formula; symmetry; functional; direct absorption onset at α = 1 μm⁻¹ [eV]
Tl2KI3; Pnnm, No. 58; ML-r2SCAN shifted to the HSE06 gap + SOC; 2.96
Na6Ta2Te3SeS4; P-1; ML-r2SCAN+rVV10 shifted to the HSE06 gap; 2.47
AgBiSBr2; Cmcm, No. 63; ML-r2SCAN shifted to the HSE06 gap + SOC; 1.48
C38H32Cl4Sn2; P-1; ML-r2SCAN+rVV10 shifted to the HSE06 gap; 4.60
C11H16NO5P; P21, No. 4; ML-r2SCAN+rVV10 shifted to the HSE06 gap; 5.27
C8H8Ag2Sr6O11Zn; P-1, No. 2; ML-r2SCAN+rVV10 shifted to the HSE06 gap; 4.69
NaRaMgFeSi4O12; C2; ML-r2SCAN+U shifted to the HSE06 gap; 4.40
Y10As6PbO31; P-1; ML-r2SCAN shifted to the HSE06 gap; 5.32
C11H11F2N3O3; P-1, No. 2; ML-r2SCAN+rVV10 shifted to the HSE06 gap; 3.88
LiAgGe2Bi2C2O12; R-3, No. 148; ML-r2SCAN shifted to the HSE06 gap; 4.58
NH4Cu(HSeO3)2I; Pnma; ML-r2SCAN shifted to the HSE06 gap; 3.67
NaWO(P2O7); P212121, No. 19; ML-r2SCAN+U shifted to the HSE06 gap; 2.69
RhMo3O12; P1, No. 1; ML-r2SCAN+U shifted to the HSE06 gap; 1.67
RbMgH2Cl; P4/mmm, No. 123; ML-r2SCAN shifted to the HSE06 gap; 5.01
CsRhZn2Cl8; R-3, No. 148; ML-r2SCAN shifted to the HSE06 gap + SOC; 3.20
C13H11N3OS; P-1, No. 2; ML-r2SCAN+rVV10 shifted to the HSE06 gap; 3.54